R-3m KPrS2(10-14) deposited on Fd-3m C(111) was studied in ML-r²SCAN+rVV10 with HSE06 band edges (remark: 4f levels left out), where its conduction band offset of KPrS2 with respect to C equals -2.72 eV. P21/m TiS3(001) deposited on I4/mmm ZnO2(001) was studied in ML-r²SCAN+rVV10 with HSE06 band edges, where its conduction band offset of TiS3 with respect to ZnO2 equals -2.11 eV. Fm-3m CaO(100) on Fd-3m Si(111) was studied in ML-r²SCAN+rVV10 with HSE06 band edges, where its conduction band offset of CaO with respect to Si equals 1.12 eV. Within ML-r²SCAN+rVV10 with HSE06 band edges, I-42d AgInTe2(001) deposited on Fd-3m Ge(111) is found to have a conduction band offset of AgInTe2 with respect to Ge of -0.21 eV. Within ML-r²SCAN+rVV10 with HSE06 band edges, P63mc BeO(10-10) on P4/nmm BaHfN2(001) is found to have a conduction band offset of BeO with respect to BaHfN2 of 3.29 eV. Fm-3m Rb2Se(111) deposited on Pnnm In4Te3(100), fit 2 was studied in ML-r²SCAN+rVV10 with HSE06 band edges, where its conduction band offset of Rb2Se with respect to In4Te3 equals 1.41 eV. Within ML-r²SCAN+rVV10 with HSE06 band edges, P-3m1 MgO2H2(0001) on I-42d CuGaSe2(101) is found to have a conduction band offset of MgO2H2 with respect to CuGaSe2 of 4.93 eV. Within ML-r²SCAN+rVV10 with HSE06 band edges, R-3c Cr2O3(01-12) deposited on R-3c Fe2O3(01-12) is found to have a conduction band offset of Cr2O3 with respect to Fe2O3 of 0.94 eV. Within ML-r²SCAN+rVV10 with HSE06 band edges, Fm-3m HfO2(110) deposited on Pbcn BiVO4(010) is found to have a conduction band offset of HfO2 with respect to BiVO4 of 2.47 eV. P-3m1 TiS2(0001) deposited on P4/nmm LaOF(100) was studied in ML-r²SCAN+rVV10 with HSE06 band edges, where its conduction band offset of TiS2 with respect to LaOF equals -5.03 eV. Within ML-r²SCAN+rVV10 with HSE06 band edges, C2/m AlWO4(20-1) on P63/mmc K3Bi(0001) is found to have a conduction band offset of AlWO4 with respect to K3Bi of 0.18 eV. Within ML-r²SCAN+rVV10 with HSE06 band edges, Fd-3m C(100) deposited on Pna21 CdP2(010) is found to have a conduction band offset of C with respect to CdP2 of 2.86 eV. Imma MgB7(011) deposited on Pbca ZnAs(001) was studied in ML-r²SCAN+rVV10 with HSE06 band edges, where its conduction band offset of MgB7 with respect to ZnAs equals 0.54 eV. Cmcm InVO4(010) deposited on Fm-3m PbS(100) was studied in ML-r²SCAN+rVV10 with HSE06 band edges, where its conduction band offset of InVO4 with respect to PbS equals 0.29 eV. Within ML-r²SCAN+rVV10 with HSE06 band edges, Pbca HfO2(010) deposited on Cmc21 Sr2Nb2O7(010), fit 2 is found to have a conduction band offset of HfO2 with respect to Sr2Nb2O7 of 2.20 eV. P212121 BeO2H2(011) deposited on P4/nmm SnO(001) was studied in ML-r²SCAN+rVV10 with HSE06 band edges, where its conduction band offset of BeO2H2 with respect to SnO equals 3.16 eV. P63/mmc MoSe2(0001) deposited on P21/c ZrO2(110) was studied in ML-r²SCAN+rVV10 with HSE06 band edges, where its conduction band offset of MoSe2 with respect to ZrO2 equals -2.51 eV. Fm-3m NiO(100) deposited on Pnma CaTiO3(010) was studied in ML-r²SCAN+rVV10 with HSE06 band edges, where its conduction band offset of NiO with respect to CaTiO3 equals 1.71 eV. Within ML-r²SCAN+rVV10 with HSE06 band edges, Cmce KO(111) deposited on Fm-3m Mg2Si(111) is found to have a conduction band offset of KO with respect to Mg2Si of 1.69 eV. Fm-3m CsF(110) deposited on R-3m Ba3Nb2O8(01-12) was studied in ML-r²SCAN+rVV10 with HSE06 band edges, where its conduction band offset of CsF with respect to Ba3Nb2O8 equals 0.23 eV. Fm-3m KCl(100) on I-42d SiTe2(110) was studied in ML-r²SCAN+rVV10 with HSE06 band edges, where its conduction band offset of KCl with respect to SiTe2 equals 3.16 eV. Within ML-r²SCAN+rVV10 with HSE06 band edges, R-3m Ba3As2O8(01-12) deposited on Fd-3m Si(100) is found to have a conduction band offset of Ba3As2O8 with respect to Si of 1.14 eV. Within ML-r²SCAN+rVV10 with HSE06 band edges, R3m Sb2TeSe2(0001) deposited on P42/mmc PtS(110) is found to have a conduction band offset of Sb2TeSe2 with respect to PtS of -0.94 eV. I-42d CdGeAs2(100) on Cmcm AlVO4(010) was studied in ML-r²SCAN+rVV10 with HSE06 band edges, where its conduction band offset of CdGeAs2 with respect to AlVO4 equals -0.70 eV. I41/a CaMoO4(001) deposited on Ibam Ba2ZnSb2(010) was studied in ML-r²SCAN+rVV10 with HSE06 band edges, where its conduction band offset of CaMoO4 with respect to Ba2ZnSb2 equals -0.27 eV. Within ML-r²SCAN+rVV10 with HSE06 band edges, P4/nmm BaHI(001) on Fd-3m C(110), fit 4 is found to have a conduction band offset of BaHI with respect to C of -0.94 eV. P21/c SrBiO3(011) deposited on R-3 CaSnF6(01-12) was studied in ML-r²SCAN+rVV10 with HSE06 band edges, where its conduction band offset of SrBiO3 with respect to CaSnF6 equals -1.13 eV. Within ML-r²SCAN+rVV10 with HSE06 band edges, F-43m BP(110) deposited on Fm-3m PbS(110) is found to have a conduction band offset of BP with respect to PbS of 1.34 eV. Within ML-r²SCAN+rVV10 with HSE06 band edges, Fm-3m SrSe(100) deposited on Pnma La2TiO5(001) is found to have a conduction band offset of SrSe with respect to La2TiO5 of -0.06 eV. P63/mmc WSe2(0001) on R-3m Al4C3(0001) was studied in ML-r²SCAN+rVV10 with HSE06 band edges, where its conduction band offset of WSe2 with respect to Al4C3 equals -1.07 eV. Within ML-r²SCAN+rVV10 with HSE06 band edges, I-4 ZnGa2Te4(100) deposited on Pbca ZnAs(100) is found to have a conduction band offset of ZnGa2Te4 with respect to ZnAs of 0.15 eV. Cmcm TlI(111) deposited on Pnma SrTa2O6(101) was studied in ML-r²SCAN+rVV10 with HSE06 band edges, where its conduction band offset of TlI with respect to SrTa2O6 equals -0.69 eV.